Machine-learning estimates, not calculations

crystal  functional  remark  work of separation W_sep [J m⁻²]
NiSi₂ (110)/Sc₂Se₃ (001) interface  ML-r2SCAN+rVV10  this method failed a lab check: work of separation  0.9
AgYTe₂ (100)/LiC (011) interface  ML-r2SCAN+rVV10  -  0.3
Pm-3m ZrIr3(100) on Fm-3m PbSe(100)  ML-r2SCAN+rVV10  this method failed a lab check: work of separation  2.4
Im-3m Cr(110) on Fm-3m TiC(100)  ML-r2SCAN+rVV10  -  3.6
Pm-3n Nb3Pt(100) on Pm-3n Nb3Ge(100)  ML-r2SCAN+rVV10  -  5.2
P63/mmc C(0001) on Pm-3m LaPd3(110)  ML-r2SCAN+rVV10  -  0.8
Li (111)/ThP (100) interface  ML-r2SCAN+rVV10  -  1.1
I-42d CuAlSe2(110) on C2/m Zn2V2O7(021)  ML-r2SCAN+rVV10  -  0.9
Nb₅N₆ (0001)/LaCu₂ (101̄1) interface  ML-r2SCAN+rVV10  -  1.8
PtGe₂ (010)/Ta₅B₆ (111) interface  ML-r2SCAN+rVV10  -  2.9
C2/m TiO(201) on Pm-3m ScPd3(110)  ML-r2SCAN+rVV10  -  2.8
InGaP₂ (001) [zincblende (100)]/AlInN₂ (100) [wurtzite (11-20)] interface  ML-r2SCAN+rVV10  -  2